Estimates, from a fitted model

# ML-estimated bulk modulus K [GPa]; ML-estimated shear modulus G [GPa]; ML-estimated average atomic volume [Å³]
K₀.₅Na₁.₅MgC₂O₆ is 62 34.2 11.1
La₂HgS₄ (lanthanum mercury sulfide) is 64 25.8 25
tetragonal Ga₂HgO₄ (gallium mercury oxide) (I4̄) is 111 34.0 13.1
K₁₅Re₃WO₂₁ (potassium rhenium tungsten oxide) is 38.4 18.5 17.4
Fe0.776Os0.194As2 is 136 116 15.6
FeSnSe₃ (iron tin selenide) is 32.7 17.4 24
Sm3Si2Rh2 (Cmcm) is 97 41.2 21
NiPt₃Ge (nickel platinum germanide) is 228 66 14.2
MgEu2O4 is 140 67 13.2
Pt₀.₉₉Mg₀.₀₁ intermetallic is 287 64 15.1
Cr₂SO₆ is 103 65 11.1
Sb2As2WSe3S6 is 23.5 14.9 24
Ca₀.₇₂Mg₀.₂₈O (calcium magnesium oxide) is 120 86 12.6
Te2GeS6 is 17.3 11.3 26
CdCo1.6Fe0.4As2 is 97 47.8 15.9
NdFeAsO0.75F0.25 (P4/nmm) is 96 47.5 17.1